Surrogate-model predictions

a B1 LaBi(100)/CrB-type TaB(111) junction was studied in ML-estimated r2SCAN+rVV10, where its work of separation equals 2 J/m².
a fluorite-type PtIn2(111)/cubic CdSe(111)A junction was studied in ML-estimated r2SCAN+rVV10 (remark: this method failed a lab check: work of separation), where its work of separation equals 1 J/m².
Within ML-estimated r2SCAN+rVV10, a cubic GaAs(110)/rhombohedral KErTe2(10-14) junction is found to have a work of separation of 0.4 J/m².
a TaN(10-10) (P-6m2)/B2 SmRh(110) junction was studied in ML-estimated r2SCAN+rVV10, where its work of separation equals 2.5 J/m².
a hexagonal K3Sb(10-10)/monoclinic SrBi2O4(100) junction was studied in ML-estimated r2SCAN+rVV10, where its work of separation equals 0.2 J/m².
an orthorhombic V3B4(110)/CsCl-type TiRe(111) junction was studied in ML-estimated r2SCAN+rVV10, where its work of separation equals 5 J/m².
K(110) on Mg-ended MgB2(0001) (aluminium diboride structure) was studied in ML-estimated r2SCAN+rVV10 (remark: this method has passed no lab check, and failed one on pairs that react), where its work of separation equals 0.6 J/m².
an orthorhombic LaRh(111)/face-centered cubic Rh(100) junction was studied in ML-estimated r2SCAN+rVV10, where its work of separation equals 3.7 J/m².
a trigonal MgI2(0001)/hexagonal K3Sb(10-10) junction was studied in ML-estimated r2SCAN+rVV10, where its work of separation equals 0.2 J/m².
Within ML-estimated r2SCAN+rVV10, Pm-3m LaZn(110) on Pnma GdGaO3(100) (remark: this method failed a lab check: work of separation) is found to have a work of separation of 1.9 J/m².
a cubic MgRh2O4(100)/sulvanite-type Cu3TaTe4(100) junction was studied in ML-estimated r2SCAN+rVV10, where its work of separation equals 1.4 J/m².
a B2 LiTl(110)/A15 W(110) junction was studied in ML-estimated r2SCAN+rVV10, where its work of separation equals 2.6 J/m².